Predictions of a model fitted to DFT for materials that may not exist.

With ML-r2SCAN+rVV10 with HSE06 band edges, we obtain for Sc(0001) on top of MgTiO3(10−14) (ilmenite type) an electron barrier of 0.7 eV.